# A fitted model's guesses for real and hypothetical materials

We ran ML-r²SCAN on Y₃Ni₆SnB₈ (Cmcm) and found that its plasma energy is 2.61 eV.

We ran ML-HSE on BaCaMg₂As₃ (C2/m) and found that its predicted electronic band gap is 1.05 eV.

When Sr₂Pr₂CoScO₈ (Amm2) is calculated with ML-r²SCAN+rVV10, without spin-orbit coupling, averaged at 300 K, over all directions, the ⟨mh*⟩ is 4.6 m₀.

We ran ML-r²SCAN+rVV10 on non-crystalline (GeO₂)₀.₆₁₉(ZrO₂)₀.₃₅₁(B₂O₃)₀.₀₃₁ (remark: a learned potential made the glass) and found that its mass density is 4.37 g/cc.

When Rh₅GaMn₄ (P4/mmm) is calculated with ML-r²SCAN, the modulus of rigidity is 91 GPa.

When Sr3CdV12O32 (C2/m) is calculated with ML-r²SCAN+U, the CBM effective mass is 8.6 m₀.

We ran ML-r²SCAN on LiCa₂Nb₃O₁₀ (I4̄m2) and found that its modulus of rigidity is 55 GPa.

We ran ML-r²SCAN on SrBiSbO₅ (P1̄) and found that its mh is 2.56 m₀.